Estimates for ideal, clean interfaces

Calculations on the B2 VTc (100)/tetragonal cobalt distannide (100) interface with ML-estimated r²SCAN+rVV10 yield an interfacial work of separation of 3.3 J/m2.

Calculations on the C15 MgCu2 (110)/hexagonal titanium (0001) interface with ML-estimated r²SCAN+rVV10 yield an interfacial work of separation of 3.66 J/m2.

With ML-estimated r²SCAN+rVV10, we obtain for Fd-3m YPt2(111) on Fm-3m Co2MnSi(111) an interfacial work of separation of 3.7 J/m2.

Calculations on the tetragonal strontium orthotitanate (001)/cubic strontium zirconate (110) interface with ML-estimated r²SCAN+rVV10 yield an interfacial work of separation of 0.97 J/m2.

With ML-estimated r²SCAN+rVV10, we obtain for the tetragonal HfSiS (001)/hexagonal Nb5N6 (10-10) interface an interfacial work of separation of 1.86 J/m2.

With ML-estimated r²SCAN+rVV10, we obtain for the interface between bismuth (0001) and α-cristobalite-type silica (001) (remark: this method failed a lab check: a work of adhesion's change between two substrates) an interfacial work of separation of 0.6 J/m2.

Calculations on the tetragonal Ca4Sb2O (001)/cubic rubidium bromide (100) interface with ML-estimated r²SCAN+rVV10 yield an interfacial work of separation of 0.57 J/m2.

With ML-estimated r²SCAN+rVV10, we obtain for the α-W (111)/tetragonal Zr5Te4 (110) interface an interfacial work of separation of 2.19 J/m2.